Machine-learning estimates for real and hypothetical materials (not first-principles results):

MoTeO6 in P21/c, (11-1) surface, from the bulk band edges | ML-HSE06 | ionization energy: 9.8 eV
RhSi in #198, (110) facet, from the bulk band edges | ML-HSE06 | ionization energy: 5.4 eV
ordered Cs0.25Rb0.75CdAs in #194, (0001) facet, from the bulk band edges | ML-HSE06 | ionization energy: 1.7 eV
Nd3CuSnS7 in #166, (10-14) facet, from the bulk band edges | ML-r2SCAN (remark: 4f levels left out) | ionization energy: 5.4 eV